# Surrogate-model predictions

ML-r2SCAN run on film of RhZn on amorphous HfO₂ (remark: a learned potential made the glass) finished: unrelaxed W_sep = 1.31 J/m^2
ML-r2SCAN run on film of PbNb on amorphous ZrO₂, interfacial oxygen 4.5 nm⁻² (remark: a learned potential made the glass) finished: unrelaxed W_sep = 2.25 J/m^2
ML-r²SCAN, without spin-orbit coupling, over all directions run on Se1 Si1 Tl2 (I4̄2d, #122) finished: conduction-band effective mass = 0.155 m_0
ML-r²SCAN with HSE06's shift run on amorphous Si23Te66S11 (remark: a learned potential made the glass; this method failed a lab check) finished: estimated Tauc gap = 0.89 eV